Properties predicted by machine learning for materials that may not exist (not calculations)

With ML-HSE, we obtain for BaSrSn2Se4 (P1) a predicted bandgap of 1.5 eV.
Calculations on the (120) face of NaSc3Ag2S6 (C2/m, #12) (from the bulk band edges) with ML-r²SCAN yield an IP of 5.4 eV.
With ML-HSE, we obtain for MnGaF$_6$ (No. 148) an electronic dielectric constant of 2.4.
With ML-r²SCAN, we obtain for Co$_2$BIrPt$_2$ (No. 99) an unscreened plasma frequency of 4.9 eV.